ML estimates for known or invented materials (not first-principles results).

| Compound | Symmetry | Functional | Surface formation energy [J/m²] |
|---|---|---|---|
| Mn3RuGaSb5 (10-1) | C2/m | ML-r²SCAN+rVV10 | 0.90 |
| Li3SeS2 (11-20) | P-62m | ML-r²SCAN+rVV10 | 0.41 |